Compound, Symmetry, Method, Compression modulus [GPa]
Y4Sc2C9N18, "R-3c, No. 167", ML-r2SCAN, 78
H5BNCl, "Cmc21, No. 36", ML-r2SCAN+rVV10, 14
AgIn2Ir, "Amm2, No. 38", ML-r2SCAN, 113
Li2SnMoO6, "R3, No. 146", ML-r2SCAN+U+rVV10, 119